MgTa₁₁Si₂₄ in C2, (100) surface plane by ML-DFT-r2SCAN -> work function 4.19 eV
YHf₃S₆ in C2/m, (131) surface plane by ML-DFT-r2SCAN -> work function 3.65 eV